# ML estimates for known or invented materials

Formula  Symmetry  System  Functional  Remark  Result
interface of β-Al$_{0.5}$In$_{0.25}$Ga$_{1.25}$O$_{3}$ with β-Al$_{1.5}$In$_{0.5}$O$_{3}$ (substrate: β-Ga$_{2}$O$_{3}$(001))  -  -  an ML model of a dielectric-dependent hybrid+SOC  this method failed a lab check  valence band offset E$_{v}$(first layer) − E$_{v}$(second layer) 0.34 eV
rhodium diphosphide (RhP$_{2}$)  P2$_{1}$/c  Se-on-P substitution  ML-r2SCAN with HSE06 band edges  further charges may be stable  (+1/0) charge transition level above the VBM 0.77 eV
monolayer tin disulfide/tin(101)  -  -  ML-r2SCAN+rVV10  -  work per unit area to rigidly separate the interface 0.53 J/m²
YLF(112)/Cu$_{3}$Au(111) interface  -  -  ML-r2SCAN+rVV10  this method failed a lab check  work of separation 0.44 J/m²
rubidium 2-thiobarbiturate (RbC$_{4}$O$_{2}$N$_{2}$H$_{3}$S)  C2/m  -  ML-r2SCANh  -  high-frequency relative permittivity 2.76
O$_{40}$Sn$_{4}$Ti$_{15}$W  P1  ($\bar{1}$11) face, from the bulk band edges  ML-r2SCAN  -  ionisation energy 5.35 eV
NaRbAuSb  P21/m  -  ML-r2SCAN+rVV10  -  conduction-band effective mass 0.29 m₀
Si3SnS4O4  P3  S on Sn's site  ML-HSE06  further charges may be stable  (0/−1) charge transition level above the VBM 2.15 eV
CsPdPu$_{2}$S$_{4}$  Cmcm  -  ML-HSE06  -  predicted band gap 0.00 eV
F$_{12}$Fe$_{2}$KLi$_{2}$Rb$_{3}$  R3m  -  ML-r2SCAN  -  static k value 8.9
Ge in the Cu matrix (T = 450 K)  -  -  ML-r2SCAN  -  free energy change per solute atom on segregation from the bulk to grain boundaries -0.40 eV
ZnFeGa2Te4  Pc  -  ML-HSE06  -  predicted band gap 1.69 eV
barium digermanate (BaGe$_{2}$O$_{5}$)  P$\bar{1}$  (100) face, from the bulk band edges  ML-HSE06  -  ionisation energy 7.60 eV
Mg(0001) on Y2Si2O7(111) (thortveitite structure)  -  -  ML-r2SCAN+rVV10  this method failed a lab check  work of separation 0.71 J/m²
β-Ga2O3/β-Al1.5Ga0.5O3 on β-Ga2O3(010)  -  -  an ML model of a dielectric-dependent hybrid+SOC  this method failed a lab check  valence band offset E$_{v}$(first layer) − E$_{v}$(second layer) 0.13 eV
yttrium dodecaboride/zinc sulfide (110) Schottky contact  -  -  ML-r2SCAN  -  interfacial energy σ 1.57 J/m²